Output of a DFT surrogate for possibly hypothetical materials (not first-principles results)

crystal; symmetry; method; result
Ca3Ga20Rh24Zr; Cmmm, #65; ML-r²SCAN; orientation-averaged linear expansion coefficient α(300 K) 10.3 10⁻⁶/K
Ca4MgO5; I4/m, #87; ML-r²SCAN; orientation-averaged linear expansion coefficient α(300 K) 13.3 10⁻⁶/K
AgAlO2; R-3m, #166; ML-r²SCAN; orientation-averaged linear expansion coefficient α(300 K) 7.3 10⁻⁶/K
CsMg2Cu3P2; R-3m; ML-r²SCAN+rVV10, quasi-harmonic to first order; αV/3 at 300 K (r2SCAN) 18.1 10⁻⁶/K
Li3In3Si3Mo4S22; P21; ML-r²SCAN+rVV10; orientation-averaged linear expansion coefficient α(300 K) 13.5 10⁻⁶/K
Ir2LuSi2; I4/mmm, #139; ML-r²SCAN, quasi-harmonic to first order; αV/3 at 300 K (r2SCAN) 7.3 10⁻⁶/K
BaPRh; I23, #197; ML-r²SCAN; orientation-averaged linear expansion coefficient α(300 K) 9.8 10⁻⁶/K
ordered inverse spinel Mg2O4Sn; P4122, #91; ML-r²SCAN; orientation-averaged linear expansion coefficient α(300 K) 6.6 10⁻⁶/K
Mn12P9ThYb2; P-6, #174; ML-r²SCAN, quasi-harmonic to first order; αV/3 at 300 K (r2SCAN) 14.0 10⁻⁶/K
S4Ti5; P41212, #92; ML-r²SCAN, quasi-harmonic to first order; αV/3 at 300 K (r2SCAN) 10.1 10⁻⁶/K
Be2GeO4; I-4, #82; ML-r²SCAN, quasi-harmonic to first order; αV/3 at 300 K (r2SCAN) 4.1 10⁻⁶/K
La4N3Pd3Sc8; C2/m, #12; ML-r²SCAN; orientation-averaged linear expansion coefficient α(300 K) 9.7 10⁻⁶/K